ML estimates for known or invented materials

With ML-r2SCAN meta-GGA, we obtain for rhombohedral InNi8Ba3 (space group R3m) a plasma frequency of 2.18 eV.

With ML-r2SCAN meta-GGA, we obtain for monoclinic HfZr3Sc2H6 (space group C2/m) a predicted band gap of 0.00 eV.

Calculations on glassy 79.6TeO2–12.6TiO2–4.7Bi2O3–3.1SiO2 (mol%) with ML-r2SCAN with HSE06's shift (remark: a learned potential made the glass; this method failed a lab check) yield a predicted Tauc gap of 3.58 eV.

Calculations on the interchange of one Ti atom and one Sc atom in tetragonal ReTi3Sc4N8 (space group I4mm) (charge: 0) with ML-r2SCAN meta-GGA yield an energy to exchange two nearby atoms of -0.48 eV.

Calculations on orthorhombic Ta3Ti5Ba3LiO21 (space group Cmc21) with ML-r2SCAN meta-GGA yield a mean lattice thermal conductivity with one isotope of each element at 300 K by the Boltzmann equation in r2SCAN of 2.03 W/(m K).

With ML-r2SCAN+rVV10, we obtain for amorphous Ge50Te16S18Se16 (remark: a learned potential made the glass) a density of 4.67 g/cm³.

With ML-r2SCAN meta-GGA, we obtain for non-crystalline Pd45W36Ir13B6 (remark: a learned potential made the glass) a density of 14.94 g/cm³.

Calculations on the TiSi2 (001) (Fddd)/monoclinic ScAl3N4 (010) [wurtzite (11-20)] contact, coincidence cell 2 with ML-r2SCAN+rVV10 with HSE06 band edges (remark: this method failed a lab check) yield an electron barrier of 1.96 eV.